According to ML-RPBE, the (0001) surface of BaSrPd4Si2 in P-6m2 has a CO adsorption energy (RPBE) of -0.9 eV.
According to ML-r2SCAN, the (010) surface of GaNb3Si in Cmmm, #65 has an electron work function of 4.2 eV.